| Formula | Symmetry | Method | Result |
|---|---|---|---|
| NiSb2O6(0001) surface | P-31m, #162 | ML-r²SCAN | E_surf 0.91 J m-2 |
| PdCr3Sb4 | P-3m1, #164 | ML-r²SCAN | plasma frequency 3.68 eV |